Estimates from a network trained on simulations for real and hypothetical materials:

When Ir(001) on Si-ended CoSi(111) (FeSi structure) is calculated with ML-r2SCAN+rVV10 (remark: this method failed a lab check), the work of separation is 4.74 J/m².
When K(110) on X1 oxyorthosilicate-type La2SiO5(−101) is calculated with ML-r2SCAN+rVV10 (remark: this method failed a lab check), the work of separation is 0.44 J/m².